Estimated by a model fitted to DFT

| Formula | Functional | Remark | Result |
|---|---|---|---|
| Cu3VSe4(100) [P-43m] on a RbAu(100) [Pm-3m] substrate | ML-r2SCAN+rVV10 | - | work per unit area to separate the interface into two free surfaces 1 J/m2 |
| Pt(100) [Fm-3m] on an Ag2BaGeS4(110) [I-42m] substrate | ML-r2SCAN+rVV10 | this method failed a lab check: work of separation | work per unit area to separate the interface into two free surfaces 1.9 J/m2 |
| film of Ag(001) on brookite-structured TiO2(001) | ML-r2SCAN+rVV10 | this method failed a lab check: a work of adhesion's change between two substrates | reversible work per unit area to separate the interface into two free surfaces 0.7 J/m2 |
| Pm-3m YPt3(111) on Pm-3m BaNbO3(110) | ML-r2SCAN+rVV10 | - | work per unit area to separate the interface into two free surfaces 1.8 J/m2 |
| SiS2(110) [Ibam] on a Si(110) [Fd-3m] substrate | ML-r2SCAN+rVV10 | - | work per unit area to separate the interface into two free surfaces 0.3 J/m2 |
| R-3m Bi4Se3(0001) on P63mc ZnS(0001)A [4H polytype] | ML-r2SCAN+rVV10 | this method failed a lab check: work of separation | work per unit area to separate the interface into two free surfaces 0.8 J/m2 |
| Cmcm ScGe(001) on Aem2 Ta3S2(010) | ML-r2SCAN+rVV10 | - | work per unit area to separate the interface into two free surfaces 1 J/m2 |
| Pmn21 WTe2(001) on Pm-3m LaZn(100) | ML-r2SCAN+rVV10 | - | work per unit area to separate the interface into two free surfaces 1.6 J/m2 |
| TaN(10-10) [P-6m2] on a HgCdO2(010) [C2/m] substrate | ML-r2SCAN+rVV10 | this method failed a lab check: work of separation | work per unit area to separate the interface into two free surfaces 1.1 J/m2 |
| Ti2O(0001) [P-3m1] on a V3B4(001) [Immm] substrate | ML-r2SCAN+rVV10 | - | work per unit area to separate the interface into two free surfaces 5.1 J/m2 |
| Nb(110) on Li2O(110) (antifluorite structure) | ML-r2SCAN+rVV10 | this method failed a lab check: a work of adhesion's change between two substrates | reversible work per unit area to separate the interface into two free surfaces 1.7 J/m2 |
| ZrSi(001) [Cmcm] on a Nb2C(100) [Pnma] substrate | ML-r2SCAN+rVV10 | - | work per unit area to separate the interface into two free surfaces 4 J/m2 |
| Fm-3m ZrC(100) on R-3m KLaTe2(10-14) | ML-r2SCAN+rVV10 | this method failed a lab check: work of separation | work per unit area to separate the interface into two free surfaces 0.6 J/m2 |
| TiC(100) [Fm-3m] on a Sc3InN(110) [Pm-3m] substrate | ML-r2SCAN+rVV10 | - | work per unit area to separate the interface into two free surfaces 2 J/m2 |
| Pb(100) [Fm-3m] on an Ar(111) [Fm-3m] substrate | ML-r2SCAN+rVV10 | this method failed a lab check: work of separation | work per unit area to separate the interface into two free surfaces 0.2 J/m2 |
| NbP(103) [I41md] on a TaB(001) [Cmcm] substrate | ML-r2SCAN+rVV10 | - | work per unit area to separate the interface into two free surfaces 3.5 J/m2 |